Estimated by a model fitted to DFT

Formula	Theory	Remark	Work of separation [J/m²]
AlB2-type YbSi2(10-11)/rhombohedral Bi2Te2S(0001)	estimated r2SCAN+rVV10	this method failed a lab check: work of separation	0.57
fcc Ag(111)/tetragonal CuGaS2(110)	estimated r2SCAN+rVV10	this method failed a lab check: work of separation	0.98
Ba(110)/rock salt-structured CaO(110) stack	estimated r2SCAN+rVV10	this method failed a lab check: a work of adhesion's change between two substrates	1.11
rhombohedral CuFeO2(01-12)/L-Mg2NF(001)	estimated r2SCAN+rVV10	-	1.53
monoclinic ScNbO4(110)/hexagonal GaN(10-10)	estimated r2SCAN+rVV10	-	1.16
Pm-3m LaCd(110) on Cmcm NiB(111)	estimated r2SCAN+rVV10	-	2.67
trigonal Nd2O2S(0001)/hexagonal CdS(10-10)	estimated r2SCAN+rVV10	-	0.92
rhombohedral Al4C3(0001)/palmierite-type Ba3P2O8(0001)	estimated r2SCAN+rVV10	-	0.41
Pnma IrGe(011) on Fm-3m CoSi2(110)	estimated r2SCAN+rVV10	-	3.22
Sb(0001) on MgF2(110) (rutile structure)	estimated r2SCAN+rVV10	this method failed a lab check: a work of adhesion's change between two substrates	0.25
cubic ZrC(100)/cubic Rb2SnCl6(100)	estimated r2SCAN+rVV10	this method failed a lab check: work of separation	0.24
tetragonal CuAlS2(110)/fluorite CaF2(110)	estimated r2SCAN+rVV10	-	1.03